Surrogate-model predictions

Calculations on R-3m HgIn(01-12) on Fm-3m YB12(100) with ML-estimated r²SCAN+rVV10 yield a work of separation of 1.55 J m⁻².
With ML-estimated r²SCAN+rVV10, we obtain for tetragonal WB(001) on top of tetragonal FePt(100) a work of separation of 4.87 J m⁻².
Calculations on Cmcm ZrSi2(010) on Pm-3m NbIr3(100) with ML-estimated r²SCAN+rVV10 yield a work of separation of 5.57 J m⁻².
Calculations on I-42d AgInS2(101) on I-42d CdSnP2(101) with ML-estimated r²SCAN+rVV10 yield a work of separation of 1 J m⁻².